Machine-learning estimates, not calculations

NbSb₂(20-1)/YGe₃(010) junction by ML-estimated r²SCAN+rVV10 -> interface separation energy 2.01 J m⁻²
Rh(110)/Sr₂Nb₂O₇(010) junction by ML-estimated r²SCAN+rVV10 (remark: this method failed a lab check: work of separation) -> interface separation energy 1 J m⁻²
YRh₂(100)/ZrRu(100) junction by ML-estimated r²SCAN+rVV10 -> interface separation energy 4.42 J m⁻²
CaS(100)/HfSe₃(101) junction by ML-estimated r²SCAN+rVV10 -> interface separation energy 0.3 J m⁻²
I4/mmm TaNi2(001) on Im-3m W(110) by ML-estimated r²SCAN+rVV10 -> interface separation energy 5.03 J m⁻²
Hf₂Si(001)/PbCl₂(100) junction by ML-estimated r²SCAN+rVV10 (remark: this method failed a lab check: work of separation) -> interface separation energy 2.12 J m⁻²
Pmmn Ag3Sn(100) on Fm-3m Th(111) by ML-estimated r²SCAN+rVV10 -> interface separation energy 2.32 J m⁻²
Fm-3m LaMg3(100) on Pm-3m HoMg(100) by ML-estimated r²SCAN+rVV10 -> interface separation energy 1.98 J m⁻²
CuAu(101) on SrO(001) (rock salt structure) by ML-estimated r²SCAN+rVV10 (remark: this method failed a lab check: a work of adhesion's change between two substrates) -> work of interfacial separation per unit area 0.9 J m⁻²
PbSe(111)/SrCO₃(101) junction by ML-estimated r²SCAN+rVV10 -> interface separation energy 0.27 J m⁻²
NiSb₂(010)/Ni₃B(001) junction by ML-estimated r²SCAN+rVV10 -> interface separation energy 2.93 J m⁻²
Ni₃Se₂(10-11)/ZrTe₃(001) junction by ML-estimated r²SCAN+rVV10 -> interface separation energy 0.54 J m⁻²
Pm-3m Ni3Si(100) on Pnnm CrB4(100) by ML-estimated r²SCAN+rVV10 -> interface separation energy 5.62 J m⁻²
FePd(001)/Mo₂GaC(10-10) junction by ML-estimated r²SCAN+rVV10 -> interface separation energy 3.95 J m⁻²
V(100)/CaO₂H₂(0001) junction by ML-estimated r²SCAN+rVV10 (remark: this method failed a lab check: work of separation) -> interface separation energy 2.89 J m⁻²
Pnma MoGe2(100) on P63/mmc WSe2(0001) by ML-estimated r²SCAN+rVV10 (remark: this method failed a lab check: work of separation) -> interface separation energy 0.37 J m⁻²
Al(111) deposited on Ta-terminated tungsten carbide-type TaN(10−12) by ML-estimated r²SCAN+rVV10 (remark: this method has passed no lab check, and failed one on pairs that react) -> work of interfacial separation per unit area 3.34 J m⁻²
BaAu₂O₄(112)/SrTe(100) junction by ML-estimated r²SCAN+rVV10 -> interface separation energy 1.5 J m⁻²
CrB(021)/BaNbO₃(111) junction by ML-estimated r²SCAN+rVV10 -> interface separation energy 4.16 J m⁻²
MnIr(110)/Pt₂Si(101) junction by ML-estimated r²SCAN+rVV10 -> interface separation energy 3.7 J m⁻²
F-43m CuI(110) on C2/c Ta2O5(100) by ML-estimated r²SCAN+rVV10 -> interface separation energy 0.23 J m⁻²
Ti₅Al₂C₃(0001)/Co₂MnSn(111) junction by ML-estimated r²SCAN+rVV10 -> interface separation energy 4.73 J m⁻²
CuAl₂(211)/Yb(100) junction by ML-estimated r²SCAN+rVV10 -> interface separation energy 2.23 J m⁻²
hexagonal GaN(10-10)/B₆As(01-12) junction by ML-estimated r²SCAN+rVV10 -> interface separation energy 3.02 J m⁻²
Cu(111) deposited on Nb-terminated Nb₂AlC(0001) by ML-estimated r²SCAN+rVV10 (remark: this method has passed no lab check, and failed one on pairs that react) -> work of interfacial separation per unit area 4.28 J m⁻²
PdCu₃(110)/LuRh₂(110) junction by ML-estimated r²SCAN+rVV10 -> interface separation energy 4.11 J m⁻²
ZrC(100)/AuSn₄(010) junction by ML-estimated r²SCAN+rVV10 -> interface separation energy 1.72 J m⁻²
SrAl₄O₇(110)/BaZnF₄(110) junction by ML-estimated r²SCAN+rVV10 -> interface separation energy 1.44 J m⁻²
P4/mmm Sr2Nb5O9(001) on Pnnm CuSe2(010) by ML-estimated r²SCAN+rVV10 -> interface separation energy 1.33 J m⁻²
GaSb(111)A/AlSb(111)B junction by ML-estimated r²SCAN+rVV10 -> interface separation energy 2.08 J m⁻²
WN(10-10)/Pt(110) junction by ML-estimated r²SCAN+rVV10 -> interface separation energy 2.51 J m⁻²
CaHBr(001)/SiO₂(001) (P4₃2₁2) junction by ML-estimated r²SCAN+rVV10 -> interface separation energy 0.61 J m⁻²